Machine-learning estimates, not calculations

Crystal & Space group & Case & Theory & Remark & Result \\
\hline
zinc-blende SiGe & - & P-Y pair (P_Ge–Y_Si), an ordered alloy & estimated HSE & - & binding energy (positive if they attract) (P_Ge(+1) + Y_Si(-1) → P_Ge–Y_Si(0)) 1.01 eV \\
Si2N2O & Cmc21 & W migration by the interstitial mechanism, orthorhombic, charge 0 & estimated HSE & - & migration barrier 1.01 eV \\
GaAs & - & I-In pair (I_As–In_Ga) & surrogate HSE & - & binding energy (positive if they attract) (Fermi level at the valence band's top) 0.03 eV \\
hexagonal La2O3 & P-3m1 & interstitial H next to interstitial Li & ML-predicted HSE & shallow levels aren't counted & transition level above valence band (0/-2) 5.21 eV \\
β-Si3N4 & P6_3/m, hexagonal & vanadium diffusing interstitially, q=0 & ML-predicted HSE & - & migration barrier 0.72 eV \\
2H-MoS2 & - & Ta-Y pair (Ta_Mo–Y_Mo) & ML-predicted HSE & - & binding energy (positive if they attract) (Ta_Mo(-1) + Y_Mo(-1) → Ta_Mo–Y_Mo(-2)) -0.48 eV \\
rutile GeO2 & - & Be-vacancy pair (Be_Ge–v_O) & estimated HSE & shallow levels aren't counted & transition level above valence band (0/-2) 3.56 eV \\
CaF2 & Fm-3m, cubic & Hf-P pair (Hf_Ca–P_F) & surrogate HSE & - & binding energy (positive if they attract) (Hf_Ca(+2) + P_F(+2) → Hf_Ca–P_F(+4)) -0.66 eV \\
HfSiO4 & I41/amd & C on Si's site next to Sn on Si's site & ML-predicted HSE & shallow levels aren't counted & transition level above valence band (+2/+1) 0.33 eV \\
BN & F-43m, cubic & As-Mo pair (As_B–Mo_B) & ML-estimated HSE & - & binding energy (positive if they attract) (As_B(+2) + Mo_B(+1) → As_B–Mo_B(+3)) -1.15 eV \\
theta-Al2O3 & C2/m, monoclinic & Ti-H pair (Ti_Al–H_i) & ML-HSE & shallow levels aren't counted & transition level below conduction band (0/-1) 1.63 eV \\
tetragonal SnO & - & Mo-Y pair (Mo_Sn–Y_Sn) & estimated HSE & - & binding energy (positive if they attract) (Mo_Sn(+1) + Y_Sn(+1) → Mo_Sn–Y_Sn(+2)) -0.12 eV \\
3C-SiC & - & Be-I pair (Be_Si–I_Si) & ML-HSE & shallow levels aren't counted & transition level above valence band (+2/+1) 0.2 eV \\
cubic diamond (C) & - & N-Na pair (N_i–Na_i) & ML-HSE & - & binding energy (positive if they attract) (N_i(0) + Na_i(+1) → N_i–Na_i(+1)) 1.08 eV \\
α-quartz SiO2 & - & Na-Sn pair (Na_Si–Sn_Si) & ML-HSE & shallow levels aren't counted & transition level above valence band (+1/0) 1.63 eV \\
ordered crystalline ZnGaInO4 & P2/m, monoclinic & Co diffusing interstitially, q=+3 & ML-predicted r²SCAN & - & migration barrier 1.16 eV \\
zinc-blende GaP & F-43m & Te on P's site next to Te on P's site & ML-HSE & - & binding energy (positive if they attract) (between neutral defects) -0.41 eV \\
monoclinic HfO2 & - & Ni-vacancy pair (Ni_Hf–v_Hf) & estimated HSE & shallow levels aren't counted & transition level above valence band (-2/-3) 2.29 eV \\
wurtzite AlN & P63mc & Hf on Al's site next to Sn on Al's site & estimated HSE & shallow levels aren't counted & transition level above valence band (0/-1) 4.88 eV \\
bixbyite Sc2O3 & - & Re-W pair (Re_Sc–W_Sc) & ML-predicted HSE & shallow levels aren't counted & transition level above valence band (+3/+2) 2.77 eV \\
cuprite Cu2O & Pn-3m, cubic & Ba diffusing interstitially, q=+2 & ML-predicted HSE & - & migration barrier 0.8 eV \\
ZnO & - & Hf-P pair (Hf_Zn–P_O) & estimated HSE & shallow levels aren't counted & transition level above valence band (+3/+2) 0.15 eV \\
Si & - & C-Si pair (C_Si–Si_i) & surrogate HSE & - & binding energy (positive if they attract) (C_Si(0) + Si_i(-1) → C_Si–Si_i(-1)) 1.48 eV \\
zircon (ZrSiO4) & - & B-Be pair (B_Si–Be_i) & ML-estimated HSE & shallow levels aren't counted & transition level above valence band (+2/+1) 0.06 eV \\
rhombohedral LaAlO3 & R-3c & I on O's site next to a vacancy of Al & surrogate HSE & - & binding energy (positive if they attract) (I_O(+1) + v_Al(0) → I_O–v_Al(+1)) 3.58 eV \\
ZrHfO4 & Pc, monoclinic & Re-Sc pair (Re_Zr–Sc_Hf), an ordered alloy & estimated HSE & - & binding energy (positive if they attract) (Re_Zr(-3) + Sc_Hf(-1) → Re_Zr–Sc_Hf(-4)) -0.28 eV \\
InP & - & Hf-Sc pair (Hf_In–Sc_In) & surrogate HSE & - & binding energy (positive if they attract) (between neutral defects) 0 eV \\
zinc-blende CdTe & F-43m & Br on Te's site next to interstitial Fe & ML-estimated HSE & - & binding energy (positive if they attract) (Fermi level at the valence band's top) -0.49 eV \\
cubic In2O3 & - & C-Mo pair (C_In–Mo_In) & ML-estimated HSE & - & binding energy (positive if they attract) (C_In(+1) + Mo_In(+3) → C_In–Mo_In(+4)) 0.21 eV \\
β-Ga2O3 & - & La-Na pair (La_Ga–Na_i) & surrogate HSE & - & binding energy (positive if they attract) (La_Ga(0) + Na_i(+1) → La_Ga–Na_i(+1)) 0.14 eV \\
bulk 2H-WSe2 & P6_3/mmc, hexagonal & Si diffusing interstitially, q=0 & ML-predicted r²SCAN & - & migration barrier 1.03 eV \\
ceria (CeO2) & - & In-Ta pair (In_Ce–Ta_Ce) & ML-HSE & shallow levels aren't counted & transition level above valence band (0/-1) 3.36 eV \\